Learned estimates of DFT results for known or invented materials (not calculations).

Within ML-r²SCAN+rVV10, a Cu<sub>2</sub>CoSnS<sub>4</sub>(101) slab [I-42m] (from the bulk band edges) is found to have a valence band maximum below the vacuum level of 5.54 eV.

a BaSrCaAs<sub>2</sub>(100) slab [Cmc2<sub>1</sub>] (from the bulk band edges) was studied in ML-r²SCAN+rVV10, where its valence band maximum below the vacuum level equals 3.59 eV.

Within ML-HSE06 hybrid DFT, a Sr<sub>3</sub>Ta<sub>2</sub>O<sub>8</sub>(110) slab [C2/c] (from the bulk band edges) is found to have a valence band maximum below the vacuum level of 5.45 eV.

a ZnMoTeO<sub>6</sub>(001) slab [P2<sub>1</sub>2<sub>1</sub>2] (from the bulk band edges) was studied in ML-r2SCAN meta-GGA, where its valence band maximum below the vacuum level equals 8.19 eV.

a beta-CuNb<sub>2</sub>O<sub>6</sub>(100) slab (from the bulk band edges) was studied in ML-r²SCAN+U, where its valence band maximum below the vacuum level equals 6.90 eV.

Within ML-r2SCAN meta-GGA, a Cu<sub>3</sub>NbO<sub>4</sub>(01-1) slab [P1] (from the bulk band edges) is found to have a valence band maximum below the vacuum level of 5.12 eV.

a ZnWN<sub>2</sub>(10-12) slab [P6<sub>3</sub>/mmc] (from the bulk band edges) was studied in ML-HSE06 hybrid DFT, where its valence band maximum below the vacuum level equals 4.41 eV.

The (2-1-13) surface of AgCuReCl6 [R3] (from the bulk band edges) was studied in ML-r²SCAN+rVV10, where its valence band maximum below the vacuum level equals 6.24 eV.

a Zn<sub>3</sub>Mo<sub>4</sub>(SiO<sub>4</sub>)<sub>6</sub>(312) slab [Cmcm] (from the bulk band edges) was studied in ML-r²SCAN+U, where its valence band maximum below the vacuum level equals 6.47 eV.

Within ML-HSE06 hybrid DFT, the (011) surface of Sr3TaO7 [P-1] (from the bulk band edges) is found to have a valence band maximum below the vacuum level of 5.57 eV.

a K<sub>4</sub>Cr<sub>3</sub>CoSe<sub>8</sub>(104) slab [P2/m] (from the bulk band edges) was studied in ML-r2SCAN meta-GGA, where its valence band maximum below the vacuum level equals 4.19 eV.

Within ML-r2SCAN meta-GGA, a SrBi<sub>3</sub>PdO<sub>5</sub>F<sub>5</sub>(10-1-3) slab [R-3m] (from the bulk band edges) is found to have a valence band maximum below the vacuum level of 6.18 eV.

Within ML-r2SCAN meta-GGA, the (110) surface of Zn5O2(AsO4)2 [P-1] (from the bulk band edges) is found to have a valence band maximum below the vacuum level of 7.24 eV.

an Ag<sub>2</sub>CdGeSe<sub>4</sub>(110) slab [Pmn2<sub>1</sub>] (from the bulk band edges) was studied in ML-HSE06 hybrid DFT, where its valence band maximum below the vacuum level equals 5.71 eV.

an YLuO<sub>3</sub>(10-11) slab [R-3] (from the bulk band edges) was studied in ML-HSE06 hybrid DFT, where its valence band maximum below the vacuum level equals 6.46 eV.

The (100) surface of Cd2ZnSe3 [Imm2] (from the bulk band edges) was studied in ML-HSE06 hybrid DFT, where its valence band maximum below the vacuum level equals 6.21 eV.

Within ML-r²SCAN+rVV10, a P<sub>2</sub>Te<sub>2</sub>S(01-18) slab [R-3m] (from the bulk band edges) is found to have a valence band maximum below the vacuum level of 4.94 eV.

a Ca<sub>3</sub>Al<sub>2</sub>N<sub>4</sub>(110) slab [C2/c] (from the bulk band edges) was studied in ML-HSE06 hybrid DFT, where its valence band maximum below the vacuum level equals 3.45 eV.

Within ML-r2SCAN meta-GGA, a Gd<sub>6</sub>BO<sub>6</sub>N<sub>3</sub>(100) slab [Cmcm] (from the bulk band edges) is found to have a valence band maximum below the vacuum level of 3.80 eV.

Within ML-r2SCAN meta-GGA, an InSbS<sub>4</sub>(021) slab [P1] (from the bulk band edges) is found to have a valence band maximum below the vacuum level of 6.38 eV.

The (001) surface of InTe3 [P1] (from the bulk band edges) was studied in ML-r2SCAN meta-GGA, where its valence band maximum below the vacuum level equals 5.07 eV.

a BaCu(AsO<sub>4</sub>)F(010) slab [P2<sub>1</sub>2<sub>1</sub>2<sub>1</sub>] (from the bulk band edges) was studied in ML-HSE06 hybrid DFT, where its valence band maximum below the vacuum level equals 7.43 eV.

a SrCu<sub>2</sub>Se<sub>2</sub>(110) slab [Pnma] (from the bulk band edges) was studied in ML-r2SCAN meta-GGA, where its valence band maximum below the vacuum level equals 4.05 eV.

Within ML-r2SCAN meta-GGA, the (001) surface of V2W3O14 [P2/c] (from the bulk band edges) is found to have a valence band maximum below the vacuum level of 8.51 eV.

a Sr<sub>2</sub>YCrO<sub>5</sub>(111) slab [P4/nmm] (from the bulk band edges) was studied in ML-HSE06 hybrid DFT, where its valence band maximum below the vacuum level equals 4.43 eV.

The (110) surface of Hg3TaO4 [P-43m] (from the bulk band edges) was studied in ML-r2SCAN meta-GGA, where its valence band maximum below the vacuum level equals 6.01 eV.

Within ML-HSE06 hybrid DFT, an AgNi<sub>2</sub>TeO<sub>6</sub>(1-11) slab [P1] (from the bulk band edges) is found to have a valence band maximum below the vacuum level of 7.09 eV.

a Ca<sub>3</sub>Ag<sub>3</sub>HgBi<sub>7</sub>Se<sub>16</sub>(01-1) slab [P-1] (from the bulk band edges) was studied in ML-HSE06 hybrid DFT, where its valence band maximum below the vacuum level equals 5.28 eV.

Within ML-HSE06 hybrid DFT, the (011) surface of TiO(TeO3) [Pnma] (from the bulk band edges) is found to have a valence band maximum below the vacuum level of 7.47 eV.

Within ML-HSE06 hybrid DFT, a MgZn<sub>2</sub>N<sub>2</sub>(112) slab [Pmc2<sub>1</sub>] (from the bulk band edges) is found to have a valence band maximum below the vacuum level of 4.68 eV.

a Pb<sub>2</sub>Se<sub>5</sub>(011) slab [P1] (from the bulk band edges) was studied in ML-r²SCAN+rVV10, where its valence band maximum below the vacuum level equals 4.83 eV.

a Zr<sub>2</sub>TiH<sub>3</sub>BrCl<sub>2</sub>O<sub>3</sub>(101) slab [Pnma] (from the bulk band edges) was studied in ML-HSE06 hybrid DFT, where its valence band maximum below the vacuum level equals 7.08 eV.